Estimated by a model fitted to DFT

diamond, Ni_C–V_C complex carrying total charge +2 | ML-r2SCAN | migration enthalpy: 7.99 eV
wurtzite ZnO (space group P63mc), interstitial F next to interstitial F | ML-HSE06 (remark: shallow levels aren't counted) | ε(-1/-2) above the valence band maximum: 1.54 eV
monoclinic ZrO2 (space group P21/c), nearest-neighbour pair of the Hf_Zr substitutional defect and an extra N atom between lattice sites | surrogate HSE06 (remark: shallow levels aren't counted) | transition level above valence band (+3/+2): 1.07 eV
tetragonal SrTiO3 (space group I4/mcm), vacancy of Sr next to interstitial vanadium (V, which isn't a vacancy) | ML-predicted HSE | pair binding energy (E<sub>F</sub> at the CBM, positive if bound): 0.57 eV